These notes report only estimates from a machine-learned model of what the named methods would give, not calculations or measurements. Some random noise has been added.

The interfacial work of separation that ML-estimated r2SCAN+rVV10 assigns to titanium carbide (001) covered first with an amount of nitrogen equivalent to 0.90 ML and then with Pt<sub>3</sub>Sn(111) (remark: this method has passed no lab check, and failed one on pairs that react) is 0.74 J/m^2.
For the defect in Ge made by adding one niobium atom in an interstitial position to a vacancy with one P on neighbouring lattice sites, the ML-estimated HSE interstitial detachment energy (cost of moving the added interstitial far from the cluster, all species neutral) is about 3.2 eV.
The ML-estimated r²SCAN dopant segregation energy (best interface site relative to the semiconductor interior, negative if the interface is preferred) for an interstitial zinc atom at an interface site in the a-ErLaO<sub>3</sub>/silicon(001) stack (remark: an idealized interface; a learned potential made the glass) is about -2.12 eV.
For a nearest-neighbor Sb_F–Sc_Ca pair in cubic CaF₂, the ML-estimated HSE binding energy (positive if they attract) (between neutral defects) is 4.2 eV.
In this work, the complex binding energy for neutral defects (positive if bound) for O on Si's site next to S on Si's site in diamond cubic Si (Fd-3m) at the ML-estimated HSE level is 2.33 eV.
For a system consisting of the ruthenium aluminide (110)/yttrium fluoride (001) boundary decorated with 2.3e14 oxygen atoms per square centimetre (remark: not checked against measurements), the ML-estimated r²SCAN film-substrate work of separation (including relaxation, with the impurity remaining on the surface where it is more stable) is 0.67 J/m^2.
For reference, the ML-estimated HSE binding energy Eb (neutral defects, positive means attraction) for a substitutional Co dopant paired with the Hf interstitial (Co_Ge–Hf_i) in diamond-cubic Ge is about 2.3 eV.
For the association energy (neutral defects, energy cost of separating the pair) for a vacancy of O next to Ge on N's site in Si2N2O (Cmc21), the ML-estimated HSE value is 2.65 eV.
For one germanium atom in place of a host Si atom at an interface site in the iridium monosilicide/silicon(110) stack (remark: an idealized interface), the segregation energy expected from ML-estimated r²SCAN is -0.3 eV.
Property: binding energy Eb (neutral defects, positive if bound); system: Fe substituting for Ge adjacent to Y substituting for Ge in zinc-blende SiGe (F-43m, #216, ordered alloy); ML-estimated HSE value: 1.3 eV.
This section concerns tetragonal zirconia-type zirconia(001) coated with nickel(111), with fluorine at a dose of 3.9e14 cm^-2 at the boundary (remark: this method failed a lab check: a work of adhesion's change between two substrates), whose relaxed film-substrate work of separation in ML-estimated r2SCAN+rVV10 is 1.74 J/m^2.
For the dizirconium silicide (relaxed from COD 2310931)/silicon(111) interface with the palladium interstitial (remark: an idealized interface), the segregation energy (minimum dopant energy over interface sites minus its energy within the semiconductor) expected from ML-estimated r²SCAN is about -1.67 eV.
ML-estimated HSE | C on O's site next to Fe on Hf's site in HfZrO4 (Pc, an ordered alloy) | binding energy (positive if they attract) (between neutral defects) | 3.2 eV
The ML-estimated r²SCAN number for the segregation energy (energy change on moving the dopant from inside the semiconductor to its most stable interface site) of an extra scandium atom between lattice sites located at the silicon(001)/RhSb boundary (remark: an idealized interface) is -2.48 eV.
Here the binding energy (positive if they attract) (between neutral defects) for the Sn-S pair (SnSi–SC) in 3C-SiC (F-43m) is given by ML-estimated HSE as about 0.8 eV.
Density functional theory with ML-estimated HSE puts the binding energy Eb for neutral pair from neutral constituents (energy cost of separating the pair) for Ba on In's site next to interstitial Pd in bixbyite In2O3 (Ia-3) at 2.8 eV.
Modelling the P-W pair (P_{C}–W_{i}) in 4H-silicon carbide with ML-estimated HSE, one finds that the pairing energy (energy cost of separating the pair) for neutral defects is 1.0 eV.
